Surrogate-model predictions

Al₃Sc(111) on a WSi₂(110) substrate by surrogate r2SCAN+rVV10 (remark: this method has passed no lab check, and failed one on pairs that react) => interfacial work of separation 2.96 J m⁻²
cubic SrHg(100) deposited on TiSi₂(001) [Fddd] by surrogate r2SCAN+rVV10 => interfacial work of separation 1.61 J m⁻²
tetragonal Mn₃Ga(001) deposited on cubic Li(100) by surrogate r2SCAN+rVV10 => interfacial work of separation 1.93 J m⁻²
cubic LuRh₂(100) deposited on orthorhombic LaBO₃(101) by surrogate r2SCAN+rVV10 (remark: this method failed a lab check: work of separation) => interfacial work of separation 1.84 J m⁻²
orthorhombic Ru₂Si(010) deposited on cubic CdTe(110) by surrogate r2SCAN+rVV10 (remark: this method failed a lab check: work of separation) => interfacial work of separation 1.49 J m⁻²
cubic LaBi(100) deposited on orthorhombic Si₂CN₄(100) by surrogate r2SCAN+rVV10 (remark: this method failed a lab check: work of separation) => interfacial work of separation 1.02 J m⁻²
hexagonal ThNi₂(10-10) deposited on orthorhombic NbB(111) by surrogate r2SCAN+rVV10 => interfacial work of separation 5.02 J m⁻²
P63/mmc Ti3Al(10-10) on P63/mmc WSe2(0001) by surrogate r2SCAN+rVV10 (remark: this method failed a lab check: work of separation) => interfacial work of separation 1.31 J m⁻²
cubic NiSi₂(111) deposited on orthorhombic BaBr₂(101) by surrogate r2SCAN+rVV10 (remark: this method failed a lab check: work of separation) => interfacial work of separation 0.38 J m⁻²
cubic MgPd(110) deposited on hexagonal NiSb(10-10) by surrogate r2SCAN+rVV10 => interfacial work of separation 1.57 J m⁻²
cubic FeNi₃(110) deposited on trigonal AlPO₄(0001) by surrogate r2SCAN+rVV10 (remark: this method failed a lab check: work of separation) => interfacial work of separation 1.75 J m⁻²
cubic FeCo(110) deposited on cubic HfMo₂(110) by surrogate r2SCAN+rVV10 => interfacial work of separation 4.44 J m⁻²
cubic ErSb(100) deposited on cubic ZnRh₂O₄(100) by surrogate r2SCAN+rVV10 (remark: this method failed a lab check: work of separation) => interfacial work of separation 3.16 J m⁻²
cubic LaRu₂(111) deposited on hexagonal PbI₂(0001) [4H polytype] by surrogate r2SCAN+rVV10 (remark: this method failed a lab check: work of separation) => interfacial work of separation 1.06 J m⁻²
orthorhombic Zr₂Se(100) deposited on hexagonal Ru(0001) by surrogate r2SCAN+rVV10 => interfacial work of separation 2.92 J m⁻²
monoclinic Pt₅Se₄(001) deposited on tetragonal CaWO₄(112) by surrogate r2SCAN+rVV10 (remark: this method failed a lab check: work of separation) => interfacial work of separation 0.46 J m⁻²
I4/mmm WSi2(101) on Pm-3m SrZrO3(100) by surrogate r2SCAN+rVV10 (remark: this method failed a lab check: work of separation) => interfacial work of separation 1.85 J m⁻²
orthorhombic BaPd(010) deposited on tetragonal Mo₃B₂(110) by surrogate r2SCAN+rVV10 => interfacial work of separation 1.68 J m⁻²
cubic Cu(100) deposited on monoclinic Gd₃BiO₃(100) by surrogate r2SCAN+rVV10 (remark: this method failed a lab check: work of separation) => interfacial work of separation 1.52 J m⁻²
I4/mmm TiGa3(112) on Pm-3m ZrIr3(110) by surrogate r2SCAN+rVV10 => interfacial work of separation 4.45 J m⁻²
orthorhombic IrGe(001) deposited on hexagonal Co(0001) by surrogate r2SCAN+rVV10 => interfacial work of separation 3.26 J m⁻²
tetragonal Sr₃Ti₂O₇(001) deposited on cubic MgIn₂S₄(100) by surrogate r2SCAN+rVV10 => interfacial work of separation 0.54 J m⁻²
cubic Nb(100) deposited on tetragonal TiGa₃(101) by surrogate r2SCAN+rVV10 => interfacial work of separation 3.77 J m⁻²
cubic C(110) deposited on cubic GeTe(111) by surrogate r2SCAN+rVV10 => interfacial work of separation 1.84 J m⁻²